compound, symmetry, case, method, result
tetragonal Al1 O4 Sm1 Sr1, "I4mm, tetragonal", -, ML-r²SCAN, "average lattice thermal conductivity κ_L at 300 K without isotope scattering (Boltzmann transport equation, r2SCAN) 7.7 W/(m K)"
monoclinic Ag2 Ga3 In4 S12 Tl1, "P2₁, monoclinic", temperature: 300, ML-r²SCAN, "average lattice thermal conductivity κ_L at 300 K without isotope scattering (Boltzmann transport equation, r2SCAN) 0.41 W/(m K)"
rhombohedral Cu3 Te3 Y1, "R-3, rhombohedral", temp. 300 K, ML-r2SCAN+rVV10, κ_L (isotopically pure) 1.08 W/(m K)
HfSnO4, Pca21, -, ML-r²SCAN, "average lattice thermal conductivity κ_L at 300 K without isotope scattering (Boltzmann transport equation, r2SCAN) 14.0 W/(m K)"